* LiScGe2 [R3m]: ML-r²SCAN interband ε2 at 0.5 eV 12.1
* Mg3V4P3Pd2Au [P4/mmm]: ML-r²SCAN interband ε2 at 0.5 eV 39.9
* CaAl11Au [C2/m]: ML-r²SCAN interband ε2 at 0.5 eV 198
* InRh6Hf [C2/m]: ML-r²SCAN interband ε2 at 0.5 eV 105
* TiPdAuPb [F-43m]: ML-r²SCAN interband ε2 at 0.5 eV 38.5
* Mg3CeS4 [P4/mmm]: ML-r²SCAN interband ε2 at 0.5 eV 2.67
* HoPtAl [Pnma]: ML-r²SCAN interband ε2 at 0.5 eV 54
* Y3Al8In [R32]: ML-r²SCAN interband ε2 at 0.5 eV 76
* Sc2Tl45Cu3Ge12Pd2 [P-1]: ML-r²SCAN interband ε2 at 0.5 eV 115
* La2AuZn3Ir4 [P-4m2]: ML-r²SCAN interband ε2 at 0.5 eV 51
* Sc6LaIn [P4/mmm]: ML-r²SCAN interband ε2 at 0.5 eV 63
* Fr2RhGa [Pmmm]: ML-r²SCAN interband ε2 at 0.5 eV 20.1
* BaHfIn2 [P4/mmm]: ML-r²SCAN interband ε2 at 0.5 eV 28.4
* CuCd2AuS4 [Cmmm]: ML-r²SCAN+rVV10 interband ε2 at 0.5 eV 21.0
* LaGa2Al [I-4m2]: ML-r²SCAN interband ε2 at 0.5 eV 36.0
* Ca6Ag16C [Im-3m]: ML-r²SCAN interband ε2 at 0.5 eV 102
* NdPtPd [P63mc]: ML-r²SCAN interband ε2 at 0.5 eV 38.0
* Ga3Co4GeSbTe4 [P6_3/mmc]: ML-r²SCAN+rVV10 interband ε2 at 0.5 eV 21.0
* SrAuZnSi2 [I-4m2]: ML-r²SCAN interband ε2 at 0.5 eV 12.7
* Zn2Cu3Ag2Au2 [P6422]: ML-r²SCAN interband ε2 at 0.5 eV 111
* RhRuZn4Ge2 [P6_3/mmc]: ML-r²SCAN interband ε2 at 0.5 eV 27.9
* Sr2MgZnBi4 [I-4m2]: ML-r²SCAN+rVV10 interband ε2 at 0.5 eV 13.1
* Ta3Nb4Rh [Pmmm]: ML-r²SCAN interband ε2 at 0.5 eV 110
* AgC [P6_3/mmc]: ML-r²SCAN+rVV10 interband ε2 at 0.5 eV 5.6
* Ta3Al5Zn3Cr12C6 [P-62m]: ML-r²SCAN interband ε2 at 0.5 eV 42.1
* Ba2MnCoNi5Sn3Pt6 [P-42m]: ML-r²SCAN interband ε2 at 0.5 eV 58
* La2Os3B5 [C2]: ML-r²SCAN interband ε2 at 0.5 eV 33.4
* Mg4RhAg3 [R-3m]: ML-r²SCAN interband ε2 at 0.5 eV 87
* ZrZnGe2 [P2_1/m]: ML-r²SCAN interband ε2 at 0.5 eV 57
* Y4AlMgN2 [P4_2/mcm]: ML-r²SCAN interband ε2 at 0.5 eV 25.1
* Ca3Os2Ge7 [Cmmm]: ML-r²SCAN interband ε2 at 0.5 eV 64
* Y2PdGe3 [P6/mmm]: ML-r²SCAN interband ε2 at 0.5 eV 23.1